Crystal; Symmetry; System; Theory; Remark; Result
CaGe4O9; C2; interstitial Zn, in the growth that favours it most; ML-r2SCAN with HSE06 band edges; further charges may be stable; midgap formation energy -0.5 eV
Ag₂HgGeSSe₃; Cm; Cu interstitial; an ML model of the study of a defect (r2SCAN+rVV10, against HSE06's band edges); further charges may be stable; mid-gap defect formation energy in the most favourable chemical-potential limit 0.5 eV
Cs₂WO₄; Pnma; vacancy on the O sublattice; an ML model of the study of a defect (r2SCAN, against HSE06's band edges); further charges may be stable; mid-gap defect formation energy in the most favourable chemical-potential limit 1.0 eV
ordered GeTe₀.₅Se₀.₅; Pm; As incorporated on the Se sublattice, in the growth limit that most favours this defect; ML-r2SCAN+rVV10 with HSE06 band edges; further charges may be stable; midgap formation energy 0.0 eV